# Properties predicted by machine learning (not simulated directly)

## K6Te2SeSBr2 (P2_1)
ML-r2SCAN+rVV10 results
estimated SOC-corrected minimum direct gap: 1.6 eV

## RbNa2TeCl (Cmcm)
ML-DFT-HSE06 results
estimated SOC-corrected minimum direct gap: 2.9 eV

## SnCeAg2Br8 (P-1)
ML-r2SCAN+rVV10 results
estimated SOC-corrected minimum direct gap: 0.3 eV

## ZnTeS3 (Pna2_1)
ML-DFT-HSE06 results
estimated SOC-corrected minimum direct gap: 2.2 eV

## Fr6Pt3AuF21 (P-3m1)
ML-DFT-HSE06 results
estimated SOC-corrected minimum direct gap: 3.2 eV

## La3AuSnSe7 (P63)
ML-DFT-HSE06 results
estimated SOC-corrected minimum direct gap: 2.1 eV

## Pr2Ta3O8Te2 (Pnnm)
ML-DFT-r2SCAN results
remark: 4f levels left out
estimated SOC-corrected minimum direct gap: 1.0 eV

## K5Rb3Eu3Br14 (Cc)
ML-DFT-HSE06 results
estimated SOC-corrected minimum direct gap: 2.5 eV

## Hg(PF6)Cl (C2)
ML-DFT-r2SCAN results
estimated SOC-corrected minimum direct gap: 2.9 eV

## Tl2Mo3O9(IrO3) (P6_3)
ML-DFT-HSE06 results
estimated SOC-corrected minimum direct gap: 1.8 eV

## HgInBr3 (R-3)
ML-DFT-HSE06 results
estimated SOC-corrected minimum direct gap: 2.3 eV

## MgAu2O4 (I4_1/a)
ML-DFT-HSE06 results
estimated SOC-corrected minimum direct gap: 3.2 eV

## Y2MgCuGeF7 (P2/m)
ML-DFT-HSE06 results
estimated SOC-corrected minimum direct gap: 2.4 eV

## BaMg2Sb2 (P-3m1)
ML-DFT-HSE06 results
estimated SOC-corrected minimum direct gap: 1.8 eV

## HfU2V4PoO20 (P2_1/m)
ML-DFT-r2SCAN results
estimated SOC-corrected minimum direct gap: 2.0 eV

## Ba3GeS5 (I4/mcm)
ML-r2SCAN+rVV10 results
estimated SOC-corrected minimum direct gap: 2.1 eV

## C8H11Cl2BPtSe (P-1)
ML-DFT-HSE06 results
estimated SOC-corrected minimum direct gap: 3.3 eV

## LuZrSbO6 (P312)
ML-DFT-r2SCAN results
estimated SOC-corrected minimum direct gap: 4.1 eV

## CsTl5Br6 (C2/m)
ML-r2SCAN+rVV10 results
estimated SOC-corrected minimum direct gap: 2.7 eV

## BaSnSb2S6 (P21/m)
ML-r2SCAN+rVV10 results
estimated SOC-corrected minimum direct gap: 1.0 eV

## As2Sb2S7 (Imm2)
ML-r2SCAN+rVV10 results
estimated SOC-corrected minimum direct gap: 1.8 eV

## Ba5Sb8O17 (C2/c)
ML-DFT-HSE06 results
estimated SOC-corrected minimum direct gap: 3.6 eV

## Ta4Pt5Ge5 (C2)
ML-DFT-HSE06 results
estimated SOC-corrected minimum direct gap: 1.7 eV

## Sr2Y2S5 (C2/m)
ML-GW (G0W0 from r2SCAN) results
estimated SOC-corrected minimum direct gap: 3.9 eV

## Rb5Au4Cl (Immm)
ML-DFT-r2SCAN results
estimated SOC-corrected minimum direct gap: 2.1 eV

## C12H8INO2 (Fdd2)
ML-r2SCAN+rVV10 results
estimated SOC-corrected minimum direct gap: 2.2 eV

## Na2SrThIn3F17 (I-4)
ML-DFT-HSE06 results
estimated SOC-corrected minimum direct gap: 7.0 eV

## C2H7ClN4S (P2_1/c)
ML-r2SCAN+rVV10 results
estimated SOC-corrected minimum direct gap: 3.5 eV

## K2TlBiI6 (R3)
ML-r2SCAN+rVV10 results
estimated SOC-corrected minimum direct gap: 1.3 eV

## CdGaAsTe (R3m)
ML-DFT-HSE06 results
estimated SOC-corrected minimum direct gap: 0.3 eV

## Mg3HgSe4 (Pmn2_1)
ML-DFT-HSE06 results
estimated SOC-corrected minimum direct gap: 2.4 eV

## Mg3SnF8 (R-3m)
ML-r2SCAN+rVV10 results
estimated SOC-corrected minimum direct gap: 4.6 eV